Surrogate-model predictions

Crystal & Symmetry & System & Method & Remark & Result \\
\hline
monoclinic HfO2 & P21/c & B_Hf-Ti_Hf pair & surrogate HSE06 & shallow levels aren't counted & -3/-4 charge-state transition energy above the VBM 5.67 eV \\
4H-SiC & - & Sb on C's site next to interstitial Mn & ML-predicted HSE06 & shallow levels aren't counted & thermodynamic charge transition level (+3/+2) from the valence band 0.51 eV \\
α-Al2O3 & - & nearest-neighbour pair of Cl occupying one O site and substitutional P on the Al site & ML-predicted HSE06 & shallow levels aren't counted & -1/-3 ionization level above the VBM 6.89 eV \\